Output of a DFT surrogate (not simulated directly)

Within ML-r2SCAN, crystalline W3VC4 on amorphous HfO2 (remark: a learned potential made the glass; this method failed a lab check) is found to have an effective work function (EWF) of 4.3 eV.
Within ML-r2SCAN, Al2CuSi3As3 [Pmn21] (at 300 K) is found to have a κ$_{L}$ (isotopically pure) of 17 W/mK.
Sc5Pb3 on AlGaN2(0001) was studied in ML-r2SCAN, where its energy per unit interface area equals 0.1 J/m².
Within ML-r²SCAN+rVV10, a (211) slab of Ti$_{2}$La$_{2}$O$_{7}$ [Fd$\bar{3}$m, No. 227] is found to have a surface energy γ of 1.4 J/m².
Within ML-r²SCAN+rVV10 with HSE06 band edges, the tetragonal CuAlSe$_{2}$ (101)/cubic Rb$_{2}$S (110) heterojunction is found to have a valence-band offset (CuAlSe$_{2}$ minus Rb$_{2}$S) of 0.4 eV.
CuSr$_{2}$O$_{2}$Cl [R$\bar{3}$m, No. 166] was studied in ML-r2SCAN, where its formation energy from the elements equals -2.4 eV/atom.
Within ML-r²SCAN+rVV10, the (001) surface of Cu2SbSe3 [C2/m] is found to have a surface energy γ of 0.2 J/m².
Within ML-r2SCAN, a neutral Se vacancy (VSe) in FeMn$_{3}$Se$_{6}$ [I4$_{1}$/amd, No. 141] (Se-rich growth conditions) is found to have a formation energy of 1.6 eV.
Within ML-HSE06, Eu$_{2}$La$_{12}$CaAsBr$_{6}$Cl$_{9}$ [P4/mmm, No. 123] is found to have a predicted E$_{gap}$ of 0.0 eV.
Within ML-r²SCAN+rVV10, Ga$_{2}$MgGeN$_{4}$ [Cmc2$_{1}$, No. 36] is found to have a K$_{0}$ of 181 GPa.
Co substituting for Te (CoTe) in BaTeS$_{3}$ [Pnma, No. 62] was studied in ML-r²SCAN+rVV10 with HSE06 band edges (remark: further charges may be stable), where its acceptor ionization energy (0/−1) equals 1.3 eV.
BeOsSi [Fdd2, No. 43] was studied in ML-HSE06, where its predicted E$_{gap}$ equals 1.4 eV.
Ca$_{2}$GeN [Cm, No. 8] was studied in ML-r2SCAN, where its predicted E$_{gap}$ equals 0.0 eV.
Within ML-HSE06, CoNa2BaF6 [P21/c] is found to have a predicted E$_{gap}$ of 5.1 eV.
Within ML-r²SCAN+rVV10, a (110) slab of Sn$_{5}$AgCl$_{4}$ [I4/mmm, No. 139] is found to have an E$_{vac}$ − E$_{F}$ of 4.2 eV.
Within ML-r2SCAN, S in dilute solid solution in Ag [Fm$\bar{3}$m, No. 225] is found to have a solution energy relative to the elemental solute of 0.4 eV.